Surrogate-model predictions

* V3B2(100) grown on Zr2Ni(101): ML-predicted r2SCAN+rVV10 work of separation W_sep 4.64 J/m2
* Fm-3m Au(111) on Pm-3m ScPt3(100): ML-predicted r2SCAN+rVV10 work of separation W_sep 3.17 J/m2
* Pmc21 ScAlN2(100) [wurtzite (11-20)] on F-43m YNiSb(110): ML-predicted r2SCAN+rVV10 work of separation W_sep 1.75 J/m2
* CuTe(001) grown on PdSi(111): ML-predicted r2SCAN+rVV10 work of separation W_sep 0.86 J/m2